Machine-learning estimates, not calculations

1. Fm-3m BaS(100) on P-3m1 SnS2(0001): surrogate r²SCAN+rVV10 work per unit area to separate the interface into two free surfaces 0.41 J/m2